Approximate values from a learned model for materials that may not exist (not simulated directly):

TlGeO2 (space group Pnma), F on O's site, in the growth that favours it most by ML-r2SCAN+rVV10 with HSE06 band edges (remark: further charges may be stable) => defect formation energy E^f for a mid-gap Fermi level 0.31 eV
BeSe (space group F-43m), Ga on Be's site, in the growth that favours it most by ML-r2SCAN with HSE06 band edges (remark: further charges may be stable) => defect formation energy E^f for a mid-gap Fermi level 0.61 eV
La2AgScSe5 (space group P4322), vacant Se site (Va_Se), under the most favorable growth conditions for the defect by ML-r2SCAN+rVV10 with HSE06 band edges (remark: further charges may be stable) => defect formation energy E^f for a mid-gap Fermi level 2.00 eV
Ga7AlSb8 (space group F-43m), Sb self-interstitial (Sb_i), under the most favorable growth conditions for the defect by ML-r2SCAN with HSE06 band edges (remark: further charges may be stable) => defect formation energy E^f for a mid-gap Fermi level 3.43 eV
Y2ZnSe4 (space group Pnma), H interstitial defect (H_i), under the most favorable growth conditions for the defect by ML-r2SCAN with HSE06 band edges (remark: further charges may be stable) => defect formation energy E^f for a mid-gap Fermi level 1.68 eV
AuCr2HS4 (space group P-6m2), Cl-for-S substitution (Cl_S), under the most favorable growth conditions for the defect by ML-r2SCAN+rVV10 with HSE06 band edges (remark: further charges may be stable) => defect formation energy E^f for a mid-gap Fermi level 1.18 eV
LuAsP4 (space group P21/m), P self-interstitial (P_i), under the most favorable growth conditions for the defect by ML-r2SCAN with HSE06 band edges (remark: further charges may be stable) => defect formation energy E^f for a mid-gap Fermi level 2.33 eV
C8H10KNO6S (space group P-1), K on H's site, in the growth that favours it most by ML-r2SCAN with HSE06 band edges (remark: further charges may be stable) => defect formation energy E^f for a mid-gap Fermi level 1.60 eV
Cd2HgS3 (space group Cc), S on the Cd site (S_Cd), under the most favorable growth conditions for the defect by ML-r2SCAN+rVV10 with HSE06 band edges (remark: further charges may be stable) => defect formation energy E^f for a mid-gap Fermi level 1.93 eV
Ag8BiGa7Se8S8 (space group P1), Bi on the Se site (Bi_Se), under the most favorable growth conditions for the defect by ML-r2SCAN+rVV10 with HSE06 band edges (remark: further charges may be stable) => defect formation energy E^f for a mid-gap Fermi level 1.67 eV
RbNa2BO3 (space group Pmmn), H interstitial defect (H_i), under the most favorable growth conditions for the defect by ML-r2SCAN with HSE06 band edges (remark: further charges may be stable) => defect formation energy E^f for a mid-gap Fermi level 1.55 eV
half-Heusler TbPtSb, H interstitial defect (H_i), under the most favorable growth conditions for the defect by ML-r2SCAN with HSE06 band edges (remark: further charges may be stable) => defect formation energy E^f for a mid-gap Fermi level 1.60 eV
Ga2SbAs (space group P-4m2), Ge-for-As substitution (Ge_As), under the most favorable growth conditions for the defect by ML-r2SCAN+rVV10 with HSE06 band edges (remark: further charges may be stable) => defect formation energy E^f for a mid-gap Fermi level 0.00 eV
KNaIn4O6 (space group C2/m), vacant O site (Va_O), under the most favorable growth conditions for the defect by ML-r2SCAN with HSE06 band edges (remark: further charges may be stable) => defect formation energy E^f for a mid-gap Fermi level 0.52 eV
Li2GeTe3 (space group Cc), N interstitial defect (N_i) by an ML model of the study of a defect (r2SCAN+rVV10, against HSE06's band edges) (remark: further charges may be stable) => defect formation energy E_f (EF at midgap, most favorable chemical potentials) 3.12 eV
HgAlSbTe (space group R3m), K interstitial defect (K_i) by an ML model of the study of a defect (r2SCAN+rVV10, against HSE06's band edges) (remark: further charges may be stable) => defect formation energy E_f (EF at midgap, most favorable chemical potentials) 1.78 eV
Be3WN4 (space group P-43m), W on the N site (W_N), under the most favorable growth conditions for the defect by ML-r2SCAN+rVV10 with HSE06 band edges (remark: further charges may be stable) => defect formation energy E^f for a mid-gap Fermi level 6.90 eV
Si2AsPCl2 (space group P3), Br-for-Cl substitution (Br_Cl) by an ML model of the study of a defect (r2SCAN+rVV10, against HSE06's band edges, with one trapped carrier's self-interaction removed) (remark: further charges may be stable) => defect formation energy E_f (EF at midgap, most favorable chemical potentials) 0.26 eV
InAlP2 (space group I-42d), Mg-for-Al substitution (Mg_Al) by an ML model of the study of a defect (r2SCAN, against HSE06's band edges, with one trapped carrier's self-interaction removed) (remark: further charges may be stable) => defect formation energy E_f (EF at midgap, most favorable chemical potentials) 0.42 eV
YRhB2O6 (space group P21/c), H interstitial defect (H_i), under the most favorable growth conditions for the defect by ML-r2SCAN with HSE06 band edges (remark: further charges may be stable) => defect formation energy E^f for a mid-gap Fermi level 1.50 eV
Ba4Ca3Tl2Pb2Se10 (space group I222), vacant Se site (Va_Se), under the most favorable growth conditions for the defect by ML-r2SCAN+rVV10 with HSE06 band edges (remark: further charges may be stable) => defect formation energy E^f for a mid-gap Fermi level 1.85 eV
B3As2P (space group Cc), H interstitial defect (H_i) by an ML model of the study of a defect (r2SCAN, against HSE06's band edges) (remark: further charges may be stable) => defect formation energy E_f (EF at midgap, most favorable chemical potentials) 3.09 eV
C26H22O10 (space group P-1), N-for-O substitution (N_O), under the most favorable growth conditions for the defect by ML-r2SCAN with HSE06 band edges (remark: further charges may be stable) => defect formation energy E^f for a mid-gap Fermi level 1.86 eV
Hf2GeN4 (space group P4122), La-for-N substitution (La_N), under the most favorable growth conditions for the defect by ML-r2SCAN with HSE06 band edges (remark: further charges may be stable) => defect formation energy E^f for a mid-gap Fermi level 4.45 eV